Machine-learning estimates, not calculations

When Br(Si) diffusing via V(Si) in the +1 charge state in silicon is calculated with ML-estimated r2SCAN, the migration enthalpy is 2.06 eV.
When vanadium migration by the interstitial mechanism in HfO2 (space group P21/c) (monoclinic, charge +5) is calculated with surrogate HSE, the migration barrier is 2.18 eV.
We ran estimated HSE06 on C on N's site next to Ga on Si's site in β-Si3N4 and found that its binding energy in the neutral charge state is 1.48 eV.
We ran surrogate HSE06 on a complex of In on the Al sublattice and one Cd atom in place of a host Al atom at nearest-neighbour separation in α-Al2O3 and found that its neutral-state association energy is 0.1 eV.
When F on O's site next to interstitial vanadium (V, which isn't a vacancy) in rutile TiO2 (space group P42/mnm) is calculated with ML-HSE06, the association energy (neutral pair from neutral constituents, positive if bound) is 0.15 eV.
We ran surrogate HSE06 on the first-neighbour pair formed by the Cl_O substitutional defect and the Be interstitial in wurtzite ZnO (remark: shallow levels aren't counted) and found that its transition level above valence band (+3/+1) is 2.32 eV.
We ran ML-HSE06 on Si at a site normally held by Hf and O on the Zr sublattice on neighbouring sites in Hf0.5Zr0.5O2 in hafnia's polar orthorhombic form, with Hf and Zr in alternate (001) planes (remark: shallow levels aren't counted) and found that its ε(-4/-5) − E_V is 5.15 eV.
When the Pd interstitial with charge +1 in ZrO2 (space group P42/nmc) (tetragonal) is calculated with ML-estimated HSE06, the diffusion barrier is 1.69 eV.
When interstitial molybdenum diffusion in ZnSe (space group F-43m) (zinc-blende, charge +2) is calculated with surrogate r2SCAN, the energy barrier for diffusion (excluding formation) is 0.96 eV.
When cadmium on the silicon site next to chlorine at an oxygen site in sinoite (Si2N2O) is calculated with surrogate HSE06, the charge-neutral pair binding energy is 5.77 eV.
We ran ML-predicted HSE06 on the 0 state of Ru atom at an interstitial site in wurtzite GaN and found that its kinetic barrier to long-range diffusion is 1.55 eV.
When molybdenum on the carbon site next to an extra, interstitial potassium atom in diamond is calculated with surrogate HSE06, the association energy for Mo_C(+1) + K_i(+1) → Mo_C–K_i(+2) is -0.35 eV.